Hf2TiGe3 (space group R-3m) by ML-r²SCAN → plasma energy ħω_p 3.07 eV